Estimates, from a fitted model

# ML-estimated elastic modulus [GPa]; ML-estimated formation enthalpy [eV/atom]; ML-estimated Debye characteristic temperature [K]; ML-estimated linear thermal expansion coefficient [10⁻⁶/K]
SrNiSb | 74 -0.73 237 16
Ti0.36V0.64C | 479 -0.71 913 8.0
Zr0.08Hf0.92N1.33 | 334 -1.8 473 7.4
ScSiSb2Rh2 | 155 -0.8 309 10
Mn0.43Cu0.57P | 157 -0.30 399 12
NdRh2Ga2C | 137 -0.66 289 10
Sr1.6Ba0.4Bi2O5 (P-1) | 67 -2.1 241 15
CCo2Si2Y2 (C2/m) | 192 -0.73 444 10
V2CS | 270 -0.78 601 9
Ti1.056Fe1.809Mn0.03Mo0.105 (P6_3/mmc) | 208 -0.26 477 11
LiCoIO4 | 64 -1.2 314 21
K2As3H7O9 | 29.1 -1.3 280 33
SiGe2N2O3 | 166 -1.6 569 3.6
MnFe2Si4 | 271 -0.34 645 11
YbSiInO5 | 190 -3.0 463 6.3
Pr2Ti2S7 | 90 -1.9 323 15
As3Sn | 62 -0.03 229 14
Pt0.02Pd0.98 | 132 -0.02 275 12
Ni0.6Hf0.4 | 129 -0.50 260 10
Fe1.82Ru0.18P | 241 -0.48 483 12
Zr4NbBi7 | 98 -0.48 200 13
O1.926Y0.1Zr0.9 | 215 -3.8 550 9
HfFe2Ge2 | 174 -0.41 339 12
Cr0.88Mo0.12B2 | 422 -0.40 892 10
AgV3W2O12 | 158 -2.2 422 8
SeSi1.7Sn0.3 | 59 -0.26 281 11
P0.05As0.95 | 59 0.01 245 19
Nb3.6Al0.4 | 129 -0.10 285 8
Ni3Sn3.99Ge0.01 | 135 -0.25 291 14
Al(CoB)2 | 294 -0.39 684 10
Mg2AlRh9 | 214 -0.32 361 11
TmPSe4 | 41.3 -1.0 192 13